Properties predicted by machine learning (not first-principles results):

According to ML-r2SCAN, K2ReBr4F2 (C2/m) has a hole effective mass of 4.0 m0.